Values estimated by a neural network for possibly hypothetical materials (not first-principles results)

Formula  Functional  Remark  Estimated Tauc band gap [eV]
amorphous Al<sub>2</sub>O<sub>3</sub>–SiO<sub>2</sub>–P<sub>2</sub>O<sub>5</sub>–B<sub>2</sub>O<sub>3</sub> (29.5 mol% Al<sub>2</sub>O<sub>3</sub>, 56.1 mol% SiO<sub>2</sub>, 8.6 mol% P<sub>2</sub>O<sub>5</sub>, 5.8 mol% B<sub>2</sub>O<sub>3</sub>)  ML-r2SCAN with HSE06's shift  a learned potential made the glass; this method failed a lab check  6.79